Output of a DFT surrogate.

ML-r2SCAN+rVV10 predicts that Sn(100) on quartz-structured GeO2(0001) (remark: this method failed a lab check) has a contact angle of 119 deg.